Machine-learning estimates, not calculations

estimated r2SCAN run on SnO2 (P42/mnm), Si atom at an interstitial site carrying total charge +2, rutile finished: rate-limiting migration barrier = 1.09 eV
ML-estimated r2SCAN run on ZrO2 (P42/nmc), Mg migration by the vacancy mechanism, tetragonal, on Zr's site, paired with a vacancy of Zr, charge -6 finished: migration barrier = 2.63 eV
ML-predicted r2SCAN run on zinc-blende BAs, interstitially diffusing Mo carrying total charge +2 finished: kinetic barrier to long-range diffusion = 2.26 eV
ML-predicted HSE06 run on ZnSe, F substituting Se and migrating via a Se vacancy with charge -1, zinc-blende finished: activation energy for migration = 2.3 eV
ML-r2SCAN run on TiO2 (I41/amd), +2 state of Fe_int, anatase finished: migration barrier = 0.8 eV
surrogate r2SCAN run on BN (F-43m), interstitially diffusing Br, q = +1, zinc-blende finished: hopping barrier for long-range diffusion = 2.68 eV
surrogate r2SCAN run on La2O3 (P-3m1), interstitial Cd atoms with charge +2, hexagonal finished: rate-limiting migration barrier = 0.64 eV
ML-r2SCAN run on Ga2O3 (C2/m), P migration by the vacancy mechanism, β-phase, on Ga's site, paired with a vacancy of Ga, charge -3 finished: diffusion barrier = 3.09 eV
ML-estimated HSE06 run on litharge-type SnO, interstitially diffusing Cr, q = +3 finished: hopping barrier for long-range diffusion = 1.03 eV
ML-estimated HSE06 run on WSe2, diffusing Ge interstitials in charge state 0, bulk 2H finished: migration barrier = 1 eV
ML-estimated HSE06 run on CdTe, Ti_Cd–V_Cd pair carrying total charge -1, zinc-blende finished: migration enthalpy = 1.44 eV
ML-estimated HSE06 run on ZnS, Ti on Zn moving with a neighbouring V_Zn, q = -2, zinc-blende finished: diffusion barrier = 1.52 eV
ML-r2SCAN run on InP (F-43m), Al_In–V_In complex, q = -3, zinc-blende finished: energy barrier for diffusion (excluding formation) = 2.2 eV
surrogate r2SCAN run on orthorhombic YF3, Hf(i) carrying total charge 0 finished: migration barrier = 1.2 eV
ML-estimated r2SCAN run on LaAlO3, interstitially diffusing N, q = -3, rhombohedral finished: migration barrier = 1.62 eV
ML-estimated r2SCAN run on BeO, Cr(i) carrying total charge +3, wurtzite finished: kinetic barrier to long-range diffusion = 2.1 eV